Estimated by a model fitted to DFT

Sr(111) on V2C(110) (ζ-Fe2N structure) by surrogate r²SCAN+rVV10 (remark: this method has passed no lab check, and failed one on pairs that react) -> work of separation W_sep 2.07 J m-2
Os (0001) (P6_3/mmc)/PtSe2 (0001) (P-3m1) interface by surrogate r²SCAN+rVV10 -> work of separation W_sep 1.69 J m-2
Ni2In3 (01-11) (P-3m1)/Cu (110) (Fm-3m) interface by surrogate r²SCAN+rVV10 -> work of separation W_sep 2.4 J m-2
Mo (100) (Im-3m)/Cd (10-10) (P6_3/mmc) interface by surrogate r²SCAN+rVV10 -> work of separation W_sep 2.92 J m-2
Al2O3 (100) (C2/m)/Rb2Se3 (010) (Cmc2_1) interface by surrogate r²SCAN+rVV10 -> work of separation W_sep 0.42 J m-2
V (111) (Im-3m)/ZrGe2 (001) (Cmcm) interface by surrogate r²SCAN+rVV10 -> work of separation W_sep 3.54 J m-2
Pmmn RuB2(100) on P3121 Te(10-10) by surrogate r²SCAN+rVV10 (remark: this method failed a lab check: work of separation) -> work of separation W_sep 1.64 J m-2
ScSe (100) (Fm-3m)/CrB (010) (Cmcm) interface by surrogate r²SCAN+rVV10 -> work of separation W_sep 2.26 J m-2
Ru (10-10) (P6_3/mmc)/CuSe2 (101) (Pnnm) interface by surrogate r²SCAN+rVV10 -> work of separation W_sep 3.25 J m-2
Ag2F (10-10) (P-3m1)/Ag3AsS3 (11-20) (R3c) interface by surrogate r²SCAN+rVV10 (remark: this method failed a lab check: work of separation) -> work of separation W_sep 0.91 J m-2
BeO2H2 (011) (P2_12_12_1)/CaHBr (001) (P4/nmm) interface by surrogate r²SCAN+rVV10 -> work of separation W_sep 0.24 J m-2
Cu (111) (Fm-3m)/CdSe (0001)B (P6_3mc) interface by surrogate r²SCAN+rVV10 (remark: this method failed a lab check: work of separation) -> work of separation W_sep 1.48 J m-2
IrO2 (110) (P4_2/mnm)/CaMg2N2 (0001) (P-3m1) interface by surrogate r²SCAN+rVV10 (remark: this method failed a lab check: work of separation) -> work of separation W_sep 1.79 J m-2
TiSe (10-10) (P6_3/mmc)/KInTe2 (110) (I4/mcm) interface by surrogate r²SCAN+rVV10 (remark: this method failed a lab check: work of separation) -> work of separation W_sep 0.66 J m-2
YSi (010) (Cmcm)/B (10-11) (R-3m) interface by surrogate r²SCAN+rVV10 (remark: this method failed a lab check: work of separation) -> work of separation W_sep 3.14 J m-2
MoP (10-10) (P-6m2)/BeS (110) (F-43m) interface by surrogate r²SCAN+rVV10 (remark: this method failed a lab check: work of separation) -> work of separation W_sep 0.33 J m-2
AlAsO4 (10-12) (P3_121)/BeS (110) (F-43m) interface by surrogate r²SCAN+rVV10 -> work of separation W_sep 1.56 J m-2
Cu (110) (Fm-3m)/PtSi (100) (Pnma) interface by surrogate r²SCAN+rVV10 -> work of separation W_sep 3.31 J m-2
Y2Si2O7 (111)/CuAu (101) interface by surrogate r²SCAN+rVV10 (remark: this method failed a lab check: a work of adhesion's change between two substrates) -> work of separation W_sep 0.71 J m-2
YSF (0001) (P6_3/mmc)/RbLuSe2 (0001) (R-3m) interface by surrogate r²SCAN+rVV10 -> work of separation W_sep 1.05 J m-2
P63/mcm Hf5Si3(10-10) on Fd-3m La2Hf2O7(110) by surrogate r²SCAN+rVV10 (remark: this method failed a lab check: work of separation) -> work of separation W_sep 1.34 J m-2
WB (112)/Cd (0001) interface by surrogate r²SCAN+rVV10 (remark: this method has passed no lab check, and failed one on pairs that react) -> work of separation W_sep 1.74 J m-2
Pa-3 SrN2O6(110) on Fm-3m Rb2Se(110) by surrogate r²SCAN+rVV10 -> work of separation W_sep 0.54 J m-2
Nb3Au (110) (Pm-3n)/BiVO4 (010) (Pbcn) interface by surrogate r²SCAN+rVV10 (remark: this method failed a lab check: work of separation) -> work of separation W_sep 2.72 J m-2
IrSi (010) (Pnma)/Ta2C (01-11) (P-3m1) interface by surrogate r²SCAN+rVV10 -> work of separation W_sep 3.81 J m-2
ZrTe5 (010) (Cmcm)/Ta (111) (Im-3m) interface by surrogate r²SCAN+rVV10 -> work of separation W_sep 2.17 J m-2
FeAl3Si2 (110) (Pbcn)/PdHg (110) (P4/mmm) interface by surrogate r²SCAN+rVV10 -> work of separation W_sep 2.17 J m-2
PtTe (0001) (R-3m)/TiRu (100) (Pm-3m) interface by surrogate r²SCAN+rVV10 -> work of separation W_sep 2.37 J m-2
Li2Se (110) (Fm-3m)/KCuO2 (110) (Cmcm) interface by surrogate r²SCAN+rVV10 -> work of separation W_sep 0.56 J m-2
Cu3Au (100) (Pm-3m)/Ti (0001) (P6_3/mmc) interface by surrogate r²SCAN+rVV10 -> work of separation W_sep 4.34 J m-2
R-3m Y2C(10-14) on Cmcm HfSi2(010) by surrogate r²SCAN+rVV10 -> work of separation W_sep 3.56 J m-2
Tm (10-10) (P6_3/mmc)/YZn (110) (Pm-3m) interface by surrogate r²SCAN+rVV10 -> work of separation W_sep 2.18 J m-2